Estimates, from a fitted model

# ML-estimated second-order elastic constant C12 [gigapascals]; ML-estimated melting point [K]; ML-estimated formation enthalpy [eV/atom]; ML-estimated highest Raman-active frequency [cm-1]; ML-estimated thermal conductivity [W/mK]
Ir0.6Pd0.4: 210 2083 0.04 220 110
CdAgCl3: 26 657 -1.1 240 0.58
HoNi1.9Fe0.1B2C: 160 1989 -0.51 1000 20.6
SrEuIClF2: 27 1195 -3.3 320 1.13
Br2HIK2: 11 584 -1.4 1100 0.65
Yb0.11Ti0.89: 59 1571 -0.03 270 8.1
Sb2.38As1.62: 30 846 -0.04 190 9.6
cubic KCaCl3: 11 1000 -2.6 260 2.00
Pd0.3Mg0.7: 50 1023 -0.48 300 50
Fe1.49Co0.51: 140 1728 -0.06 300 94
Rb2ScCrCO7: 41 1256 -2.4 1400 1.72
Cs3La2Cd2: 6.3 651 -0.10 130 3.50
K4Sn5O12: 68 1738 -2.0 740 6.9
Pt0.7Rh0.3: 220 1914 0.02 210 70
Si8Ir: 80 1278 -0.14 450 12.7
Al3Au: 74 1076 -0.31 330 49.2
Br2O6Sr: 23 776 -0.8 830 1.63
TiCuSe2: 37 1247 -0.9 300 1.53
Cu0.93Au0.07: 120 1265 -0.02 250 248
cubic Fe0.83Mn0.17 (Fm-3m): 110 1585 0.01 300 32.1
K3Zr3SnS9: 24 1293 -1.6 400 1.21
Na3Fe2Br3O12: 25 795 -0.9 840 2.11
TiNi10Si2: 160 1572 -0.43 360 5.9
CoCrRh (Fm-3m): 160 1633 -0.05 260 27.8